# Properties predicted by machine learning for possibly hypothetical materials (not simulated directly)

* tetragonal YAg3Au4 (I4/mmm, no. 139): ML-r2SCAN bare conduction-electron plasma energy Ep 5.43 eV